Approximate values from a learned model for materials that may not exist:

[ML-r2SCAN+rVV10] ZrPtS₃ (#62), (100)-oriented surface: surface formation energy = 0.32 J/m²